At the ML-r2SCAN level, Rb7LiB8S28 (space group P21) shows a max. phononic bandgap width of 140 1/cm.
According to ML-r2SCAN+rVV10, thallium gallium selenide (space group I4/mcm, no. 140) has a max. phononic bandgap width of 29 1/cm.
At the ML-r2SCAN+rVV10 level, HfOs₂Si (space group Fm3̄m, no. 225) shows a max. phononic bandgap width of 14 1/cm.
According to ML-r2SCAN+U, NbFeNi₂O₆ (space group R3, no. 146) has a max. phononic bandgap width of 53 1/cm.
At the ML-r2SCAN+U level, HfMnO₄ (space group Cmmm, no. 65) shows a max. phononic bandgap width of 7 1/cm.
At the ML-r2SCAN level, Ga₅Co₄Mn (space group P4/mmm, no. 123) shows a max. phononic bandgap width of 0 1/cm.
According to ML-r2SCAN+rVV10, BiNiY (space group F4̄3m, no. 216) has a max. phononic bandgap width of 5 1/cm.
According to ML-r2SCAN, BaCaAg2SnF12 (space group R-3m) has a max. phononic bandgap width of 38 1/cm.
According to ML-r2SCAN+U, CuDy₂KO₄ (space group P3̄m1, no. 164) has a max. phononic bandgap width of 87 1/cm.
At the ML-r2SCAN level, FeLi₃P₂ (space group Ibam, no. 72) shows a max. phononic bandgap width of 0 1/cm.
At the ML-r2SCAN+rVV10 level, Ag2In2SePo3 (space group C2) shows a max. phononic bandgap width of 14 1/cm.
At the ML-r2SCAN level, NbW₇ (space group R3̄m, no. 166) shows a max. phononic bandgap width of 3 1/cm.
At the ML-r2SCAN level, Bi₂Ba₁₂Sb₄Te₃O₃₆ (space group P1̄, no. 2) shows a max. phononic bandgap width of 43 1/cm.
At the ML-r2SCAN+U level, GeCoAs₂O₈ (space group I4̄m2, no. 119) shows a max. phononic bandgap width of 225 1/cm.
At the ML-r2SCAN+rVV10 level, Na3TaS4 (space group Pnma) shows a max. phononic bandgap width of 159 1/cm.
According to ML-r2SCAN, Mo₆GaYO₁₈ (space group P1, no. 1) has a max. phononic bandgap width of 71 1/cm.